Approximate values from a learned model for possibly hypothetical materials

1. periclase (MgO), Al incorporated on the Mg sublattice (Al_Mg): ML-HSE (remark: further charges may be stable) trap level E_t − E_v (+1/0) 6.59 eV
2. Zr5Tb4Ge10 (Cmmm): ML-r²SCAN ΔH_f -0.85 eV per atom
3. Cs3Si13H9Cl2O5 (P21/c): ML-r²SCAN+rVV10 effective mass of a hole (m*_h) 2.13 m_0
4. Cs3Ca2F7 (I4/mmm): ML-HSE estimated E_gap 8.37 eV
5. PdSi (Cmcm), (001) surface: ML-r²SCAN work function 4.67 eV
6. Sr2CaBN3 (P4/mmm), O incorporated on the N sublattice (O_N): ML-HSE (remark: further charges may be stable) trap level E_t − E_v (0/-1) 1.88 eV
7. C2H6OSe (P-1), for T = 300 K: ML-r²SCAN isotopically pure lattice thermal conductivity 1.53 W/m·K
8. non-crystalline Ta0.57Y0.35Si0.08O2.11: ML-r²SCAN (remark: a learned potential made the glass) per-atom formation energy -3.19 eV per atom
9. Sc (0001)/orthorhombic perovskite-type LaInO3 (001) interface: ML-r²SCAN+rVV10 (remark: this method failed a lab check) W_sep 3.98 J m-2
10. non-crystalline As42S9Se34Si15: ML-r²SCAN+rVV10 (remark: a learned potential made the glass) energy of formation ΔE_f -0.16 eV per atom
11. BN (P63mc), vacancy on the N sublattice (V_N): ML-DD-RSH-CAM (remark: further charges may be stable) trap level E_t − E_v (0/-1) 4.88 eV
12. a-Ge15Ni85: ML-r²SCAN (remark: a learned potential made the glass) dens. 8.90 g/cm3